Estimates, from a fitted model

ML-estimated highest phonon frequency [THz]
Li2Ni(TeO4)2: 23.9
CaAlGeH [P3m1, no. 156]: 36.4
CuWS4 [P-1, no. 2]: 14.3
Sr11C2N10 [P4_2/mnm, no. 136]: 50.6
KCsS: 5.43
GdMgPO: 13.7
Sr2InFeO5: 20.5
Mn2Ta2Ge5Fe: 9.87
TbMn4Zn3O12: 20.2
La5C3N: 19.2
Y2TiZnO6: 21.0
V2PbO7: 28.8
Rb2SbAgF8: 17.2
P0.6Bi1.4O3: 30.6
Rb4CrI6: 5.01
Bi1.55Sb0.45Te3: 4.34
Li4Sn2Se5: 9.96
Sr2YNbS6: 12.3
As2Sn: 6.59
NaMo3: 9.40
Ca3CdNb2O9: 23.7
La3Sb2S3I9: 7.85
ZnHgPSe4: 13.0
CoAgSe2: 8.01